## Zr2Ni on GaN(10-10)
ML-r2SCAN with HSE06 band edges results
remark: this method failed a lab check
E_c − E_F at the interface: 0.72 eV

## Ni₂In₃/6H-SiC(0001̄) interface
ML-r2SCAN with HSE06 band edges results
remark: this method failed a lab check
E_c − E_F at the interface: 1.32 eV

## MgAg/Si(110) interface
ML-r2SCAN with HSE06 band edges results
remark: this method failed a lab check
E_c − E_F at the interface: 0.58 eV

## Ti3Cu4 on 6H-SiC(0001)
ML-r2SCAN with HSE06 band edges results
remark: this method failed a lab check
E_c − E_F at the interface: 0.94 eV

## TaB/BP(110) interface
ML-r2SCAN with HSE06 band edges results
remark: this method failed a lab check
E_c − E_F at the interface: 1.34 eV

## RhGa on ZnSe(110)
ML-r2SCAN with HSE06 band edges results
remark: this method failed a lab check
E_c − E_F at the interface: 1.00 eV

## NbTe₂/AlAs(001) interface
ML-r2SCAN with HSE06 band edges results
remark: this method failed a lab check
E_c − E_F at the interface: 0.98 eV

## MgGa₂/ZnO(0001̄) interface
ML-r2SCAN with HSE06 band edges results
remark: this method failed a lab check
E_c − E_F at the interface: -0.15 eV

## TaNi₃/CdSe(0001̄) interface
ML-r2SCAN with HSE06 band edges results
remark: this method failed a lab check
E_c − E_F at the interface: 0.25 eV

## Cu₂Sb/α-Ga₂O₃(0001) interface
ML-r2SCAN with HSE06 band edges results
remark: this method failed a lab check
E_c − E_F at the interface: 1.67 eV

## Ti₃Sb/GaN(0001) interface
ML-r2SCAN with HSE06 band edges results
remark: this method failed a lab check
E_c − E_F at the interface: 0.39 eV

## Nb₃Ir/Ge(110) interface
ML-r2SCAN with HSE06 band edges results
remark: this method failed a lab check
E_c − E_F at the interface: 0.53 eV

## VNi₃/AlGaN₂(101̄0) interface
ML-r2SCAN with HSE06 band edges results
remark: this method failed a lab check
E_c − E_F at the interface: 1.71 eV

## Pt₃Sn/c-BN(001) interface
ML-r2SCAN with HSE06 band edges results
remark: this method failed a lab check
E_c − E_F at the interface: 3.44 eV

## VSi₂/GaN(101̄0) interface
ML-r2SCAN with HSE06 band edges results
remark: this method failed a lab check
E_c − E_F at the interface: 0.66 eV

## HfPt₃/H-terminated diamond(111) interface
ML-r2SCAN with HSE06 band edges results
remark: this method failed a lab check
E_c − E_F at the interface: 4.72 eV